ML estimates for real and hypothetical materials (not calculations)

ML-r2SCAN meta-GGA predicts that Rb<sub>2</sub>ZnPd<sub>2</sub>O<sub>6</sub> [C2/m, no. 12] has a static permittivity of 10.
ML-r2SCAN meta-GGA gives Ti<sub>3</sub>Pd<sub>2</sub>Cu [Cmmm, no. 65] an estimated band gap of 0.0 eV.
ML-r2SCAN meta-GGA gives amorphous SiO2/HfO2 with an oxide layer of 50% Ce and 50% Yb, at 3.6×10¹⁴ cations/cm² (remark: a learned potential made the glass; this method failed a lab check; the HfO2 is largely crystalline) a threshold shift of -0.34 V.
ML-r2SCAN+rVV10 with HSE06 band edges gives the M-LiTa<sub>3</sub>O<sub>8</sub>(110)/rhombohedral Al<sub>2</sub>O<sub>3</sub>(01-12) interface a valence offset (film less substrate) of -0.3 eV.